Machine-learning estimates, not calculations

Crystal & Theory & Remark & Interfacial work of separation [J/m^2] \\
\hline
rhombohedral KNdTe2 (10-14) on a monoclinic Ba3As14 (010) substrate & ML-estimated r2SCAN+rVV10 & - & 0.4 \\
tetragonal Zr2Ni (101) on a hexagonal TaB2 (10-11) substrate & ML-estimated r2SCAN+rVV10 & - & 4 \\
Pnma HfSi(001) on P6/mmm CoSn(20-21) & ML-estimated r2SCAN+rVV10 & - & 2.7 \\
tetragonal ZrAl3 (101) on a rhombohedral Sr2NBr (10-14) substrate & ML-estimated r2SCAN+rVV10 & this method failed a lab check: work of separation & 1.4 \\
Ca (111) coating on TaN (11−20) (ε-TaN type) & ML-estimated r2SCAN+rVV10 & this method has passed no lab check, and failed one on pairs that react & 2.2 \\
hexagonal MgTe (10-10) on a rhombohedral RbErO2 (10-14) substrate & ML-estimated r2SCAN+rVV10 & - & 0.8 \\
cubic RbCl (100) on a cubic ScN (100) substrate & ML-estimated r2SCAN+rVV10 & - & 0.4 \\
tetragonal Pt2Si (112) on a tetragonal FePt (101) substrate & ML-estimated r2SCAN+rVV10 & - & 3.1 \\
trigonal V6C5 (0001) on a monoclinic TiS3 (001) substrate & ML-estimated r2SCAN+rVV10 & this method failed a lab check: work of separation & 2.1 \\
orthorhombic PtGe (001) on a hexagonal Zn (10-10) substrate & ML-estimated r2SCAN+rVV10 & - & 1.7 \\
cubic TmMg (110) on a rhombohedral CaSnO3 (01-12) substrate & ML-estimated r2SCAN+rVV10 & this method failed a lab check: work of separation & 2.9 \\
tetragonal CuInSe2 (110) on a tetragonal MgSiAs2 (001) substrate & ML-estimated r2SCAN+rVV10 & - & 0.8 \\
Cmmm Nb5B6(010) on Fm-3m BaSe(100) & ML-estimated r2SCAN+rVV10 & this method failed a lab check: work of separation & 1.3 \\
tetragonal NbGa3 (001) on a cubic K3AuO (110) substrate & ML-estimated r2SCAN+rVV10 & this method failed a lab check: work of separation & 0.5 \\
cubic Cu15Si4 (100) on a cubic LaTe (100) substrate & ML-estimated r2SCAN+rVV10 & - & 1.7 \\
cubic HfIr3 (100) on a cubic Li (100) substrate & ML-estimated r2SCAN+rVV10 & - & 3.5 \\
hexagonal ScTe (10-10) on a tetragonal CuAl2 (110) substrate & ML-estimated r2SCAN+rVV10 & - & 0.7 \\
Ga(010) on KCl(110) (rock salt structure) & ML-estimated r2SCAN+rVV10 & this method failed a lab check: a work of adhesion's change between two substrates & 0.4 \\
orthorhombic CaTiO3 (010) on an orthorhombic MoO3 (100) substrate & ML-estimated r2SCAN+rVV10 & - & 0.7 \\
hexagonal LaZn5 (0001) on a cubic Na (110) substrate & ML-estimated r2SCAN+rVV10 & - & 1.2 \\
SiC (100) [F-43m] on a rhombohedral CuAlO2 (11-20) substrate & ML-estimated r2SCAN+rVV10 & - & 3.1 \\
cubic YIr2 (111) on a tetragonal TaBO4 (110) substrate & ML-estimated r2SCAN+rVV10 & this method failed a lab check: work of separation & 2.7 \\
tetragonal Ti2N (110) on a cubic Ta (110) substrate & ML-estimated r2SCAN+rVV10 & - & 3.9 \\
cubic La (100) on a TaN (10-10) [P-62m] substrate & ML-estimated r2SCAN+rVV10 & - & 3.6 \\